| crystal | symmetry | theory | elastic constant (C33) [GPa] |
|---|---|---|---|
| Cu6NiAu | Pmm2, #25 | ML-r²SCAN | 256 |
| La4CaSb3 | Pmm2, #25 | ML-r²SCAN | 94 |
| NbV8Fe3CoC7 | Cmcm, #63 | ML-r²SCAN | 438 |
| Sr5Ba3O8 | R-3m, #166 | ML-r2SCAN+rVV10 | 155 |
| Mn2Ge2NiRhGa2 | P-4m2 | ML-r²SCAN | 161 |
| Y2TaPd9 | P4/mmm, #123 | ML-r²SCAN | 242 |
| C6H18SeSi2 | C2/c, #15 | ML-r2SCAN+rVV10 | 14 |
| CaNi4V4 | I4/m, #87 | ML-r²SCAN | 222 |